# A fitted model's guesses for possibly hypothetical materials

With ML-r²SCAN+rVV10, we obtain for the (10-10) surface of Ca7Mg2Sb2Te6 (space group P-3m1) (from the bulk band edges) a valence band maximum below the vacuum level of 3.86 eV.
Calculations on the (10-14) surface of HgGa4As4S (space group R3m) (from the bulk band edges) with ML-r²SCAN+rVV10 yield a valence band maximum below the vacuum level of 5.17 eV.